# Predictions of a model fitted to DFT for possibly hypothetical materials (not calculations)

| Compound | Space group | System | Functional | Work function Φ [eV] |
|---|---|---|---|---|
| LaZr2Co9 | R-3m | (10-11) surface | ML-DFT-r2SCAN | 3.04 |
| SrIn2Ga2 | P4/nmm | (112) surface | ML-DFT-r2SCAN | 3.80 |
| Sr2Zr14Ga3Si4B6 | Pm | (100) surface | ML-DFT-r2SCAN | 3.21 |
| Pd2Ni | Pnma | (111) surface | ML-DFT-PBEsol | 4.92 |
| LuNi5Sn | Pnma | (100) surface | ML-DFT-r2SCAN | 3.97 |
| YPdSr2 | P4/nmm | (101) surface | ML-DFT-r2SCAN | 2.68 |
| Y6SbS12 | R-3 | (21-34) surface | ML-DFT-r2SCAN | 5.74 |
| Y3AgN | Imma | (130) surface | ML-DFT-r2SCAN | 2.84 |